At the ML-r2SCAN level, tetragonal Rh2 Si1 Zr1 in I4/mmm, #139 shows a reflectance (λ = 450 nm) of 51.3 %. At the ML-r2SCAN level, monoclinic In6 Pt5 Ti6 in C2, #5 shows a reflectance (λ = 450 nm) of 50.5 %. According to ML-r2SCAN, hexagonal Ga3 In2 Sr3 in P6₃/mmc, #194 has a reflectance (λ = 450 nm) of 57.4 %. At the ML-r2SCAN level, monoclinic Ir4 Si2 Sn5 in P2/m, #10 shows a reflectance (λ = 450 nm) of 44.9 %. At the ML-r2SCAN level, V2NiPt6 in Fmmm shows a reflectance (λ = 450 nm) of 66.3 %. According to ML-r2SCAN+rVV10, orthorhombic Rh1 Sb5 Y2 in Cmcm, #63 has a reflectance (λ = 450 nm) of 52.7 %. At the ML-r2SCAN level, orthorhombic Au10 Fe1 Ga2 in Fmmm, #69 shows a reflectance (λ = 450 nm) of 59.1 %. According to ML-r2SCAN, Pd2BeSi in P4/mmm has a reflectance (λ = 450 nm) of 45.3 %. At the ML-r2SCAN level, tetragonal Mg7 Mo1 Pr24 in P4/mmm, #123 shows a reflectance (λ = 450 nm) of 60.9 %. According to ML-r2SCAN, rhombohedral Ag6 Ca2 Ga1 Zn1 in R3̄m, #166 has a reflectance (λ = 450 nm) of 70.8 %. At the ML-r2SCAN level, orthorhombic Ag1 Ge4 Ni3 Sr2 in Imm2, #44 shows a reflectance (λ = 450 nm) of 38.9 %. According to ML-r2SCAN, tetragonal Pt9 Ti2 Zn1 in P4/mmm, #123 has a reflectance (λ = 450 nm) of 65.0 %.